Estimates, from a fitted model

Columns: ML-estimated band gap [eV]; ML-estimated volume per atom [Å³]; ML-estimated dielectric constant; ML-estimated formation enthalpy [eV/atom]; ML-estimated highest phonon frequency [cm⁻¹]
Cs₀.₉₂Rb₀.₀₈ScTe₂ 1.70, 36.0, 12.8, -1.45, 237
Ag₂Te₀.₉GeS₂.₁ 1.34, 24.3, 12.0, -0.25, 396
Ca2Fe0.2Co0.8ClO3 (P4/nmm) 2.00, 14.28, 11.9, -2.56, 698
Ga₄Te₃Se₄ 1.53, 28.0, 11.0, -0.60, 276
CsHoZnO₃ 4.47, 16.81, 13.3, -2.65, 640
Na₂Al₃CuS₆ 3.23, 21.0, 8.2, -1.34, 493
K₂MnH₉ 3.54, 12.16, 5.8, -0.12, 1955
Ga2Se2.97Te0.03 2.16, 24.8, 10.5, -0.84, 290
TlAs₅O₈ 3.32, 16.45, 11.5, -1.34, 830
Ga₂Bi₂PtO₈ 2.05, 13.16, 23.3, -1.49, 752
Li₅CoS₄ 2.34, 16.79, 8.3, -1.27, 460
LiMg₂Al₀.₁In₀.₉S₄ 3.87, 22.4, 7.2, -1.39, 411
Cs₂SeI₆ 1.30, 42.6, 9.0, -0.77, 188
K2NaBiCl6 3.21, 29.2, 10.0, -1.71, 264
SnS₀.₃₇Se₀.₆₃ 0.94, 25.8, 30.8, -0.48, 242
Ga₂Ag₂HgTe₄Se 0.88, 28.6, 14.0, -0.30, 234